# Estimates from a network trained on simulations for materials that may not exist

When YbAuGe (space group P63mc) is calculated with ML-r2SCAN, the plasma energy ħω_p is 2.4 eV.